Machine-learning estimates, not calculations

Task: estimate the surrogate HSE06 result for the Ti–Mg complex (Ti$_\text{C}$–Mg$_\text{Si}$) in 4H-CSi in P6$_{3}$mc.
Answer: binding energy (positive if they attract) (between neutral defects) 2.52 eV

Q: What does ML-HSE06 give for the O–Y complex (O$_\text{i}$–Y$_\text{Hf}$) in monoclinic HfO$_{2}$?
A: The binding energy (positive if they attract) (Y_Hf(-1) + O_i(+1) → Y_Hf–O_i(0)) is 0.64 eV.